All values below are estimates from a machine-learned model of what the named method would give, not calculations or measurements. Some random noise has been added.

The predicted segregation energy (negative when the best interface site is more stable than a site inside the semiconductor) for interstitial Cl sitting between the a-Al2O3 film and the Si(100) surface (remark: an idealized interface; a learned potential made the glass), using estimated r²SCAN, is -4.84 eV.
With exchange and correlation described by estimated r²SCAN, the dopant segregation energy for the Cl_i defect at the Ge(100) face beneath a layer of Ni3Ge (Cu3Au type) (remark: an idealized interface) is about -2.4 eV.
Property: segregation energy; system: Sb on the Si sublattice placed at the YPt2 (relaxed from COD 2310882)-on-Si(100) interface (remark: an idealized interface); estimated r²SCAN value: -1.1 eV.
With estimated r²SCAN, the solute segregation energy (energy with the dopant at its preferred interface site less that with it in the semiconductor) for a single N atom replacing Ge located at the Ge(111)/VSn2 (relaxed from COD 1528218) boundary (remark: an idealized interface) is -2.8 eV.
The value we adopt for the estimated r²SCAN bulk-to-interface transfer energy (dopant energy at the best interface site minus that in the semiconductor) of a single Zr interstitial where Gd3Si5 meets Si(110) (remark: an idealized interface) is -2.7 eV.
The interfacial segregation energy obtained with estimated r²SCAN for an extra Ti atom between lattice sites where WB (relaxed from COD 9008954) meets Si(100) (remark: an idealized interface) is -2.43 eV.
With the estimated r²SCAN functional, the segregation energy (best interface site versus semiconductor bulk, negative values favour pile-up) for an interstitial Li atom at the Si(111) face beneath a layer of CaGe2 (remark: an idealized interface) works out to about -0.39 eV.
The entry for a substitutional Bi atom placed at the Zr2Si (relaxed from COD 2310931)-on-SiGe(110) interface (remark: an idealized interface) records the estimated r²SCAN segregation energy per dopant atom as -1.6 eV.
